Rb2HfTlF7 has a room-temperature ML-estimated compression modulus of 32 GPa.
V3FeO8 has a room-temperature ML-estimated compression modulus of 90 GPa.
GeCd$_2$ has a room-temperature ML-estimated compression modulus of 68 GPa.
Dy$_4$Bi$_3$Br$_3$O$_9$ has a room-temperature ML-estimated compression modulus of 74 GPa.